Surrogate-model predictions

LaGa₂(0001) [P6/mmm] on Pt₃Si(111̄) [C2/m] was studied in ML-r2SCAN+rVV10, where its work per unit area to separate the interface into two free surfaces equals 3.52 J m⁻².

ZrW₂(111) [Fd3̄m] on Ta₂O₅(100) [C2/c] was studied in ML-r2SCAN+rVV10 (remark: this method failed a lab check: work of separation), where its work per unit area to separate the interface into two free surfaces equals 2.64 J m⁻².

P63/mmc Cd(0001) on Fm-3m Li2S(111) was studied in ML-r2SCAN+rVV10 (remark: this method failed a lab check: work of separation), where its work per unit area to separate the interface into two free surfaces equals 0.39 J m⁻².

Ta₂O₅(100) [C2/c] on ZnPtF₆(011̄2) [R3̄] was studied in ML-r2SCAN+rVV10, where its work per unit area to separate the interface into two free surfaces equals 0.82 J m⁻².

P-3m1 Co2AlSi2(11-20) on Pmn21 Ag3PS4(100) was studied in ML-r2SCAN+rVV10 (remark: this method failed a lab check: work of separation), where its work per unit area to separate the interface into two free surfaces equals 1.06 J m⁻².

Within ML-r2SCAN+rVV10, I41/amd YSi2(001) on Fd-3m PrPt2(111) is found to have a work per unit area to separate the interface into two free surfaces of 3.23 J m⁻².

Within ML-r2SCAN+rVV10, Mo(110) [Im3̄m] on Co₂B(211) [I4/mcm] is found to have a work per unit area to separate the interface into two free surfaces of 5.11 J m⁻².

Within ML-r2SCAN+rVV10, ZnV₂O₆(101̄) [C2/m] on TaBO₄(110) [I4₁/amd] is found to have a work per unit area to separate the interface into two free surfaces of 0.7 J m⁻².

Within ML-r2SCAN+rVV10, ScAlN₂(010) [Pmc2₁] [wurtzite (10-10)] on AlPO₄(0001) [P3₁21] is found to have a work per unit area to separate the interface into two free surfaces of 2.44 J m⁻².

Within ML-r2SCAN+rVV10, P63/mmc TaS2(0001) on Pnnm RuSb2(010) (remark: this method failed a lab check: work of separation) is found to have a work per unit area to separate the interface into two free surfaces of 0.89 J m⁻².

Within ML-r2SCAN+rVV10, NdMg₂(100) [Fd3̄m] on Ni₃P(110) [I4̄] is found to have a work per unit area to separate the interface into two free surfaces of 2.72 J m⁻².

Within ML-r2SCAN+rVV10, PtGe(011) [Pnma] on Co₂Si(100) [Pnma] is found to have a work per unit area to separate the interface into two free surfaces of 3.28 J m⁻².

Ba(110) on RhSi(001) (FeSi structure) was studied in ML-r2SCAN+rVV10 (remark: this method has passed no lab check, and failed one on pairs that react), where its reversible work per unit area to separate the interface into two free surfaces equals 2.18 J m⁻².

Within ML-r2SCAN+rVV10, LiGa(111) [Fd3̄m] on CdS(111)B [F4̄3m] (remark: this method failed a lab check: work of separation) is found to have a work per unit area to separate the interface into two free surfaces of 1.23 J m⁻².

HoMg(110) [Pm3̄m] on CaTi₂O₄(001) [Cmcm] was studied in ML-r2SCAN+rVV10, where its work per unit area to separate the interface into two free surfaces equals 2.04 J m⁻².

Within ML-r2SCAN+rVV10, YB₁₂(100) [Fm3̄m] on SrO₂(001) [I4/mmm] (remark: this method failed a lab check: work of separation) is found to have a work per unit area to separate the interface into two free surfaces of 3.59 J m⁻².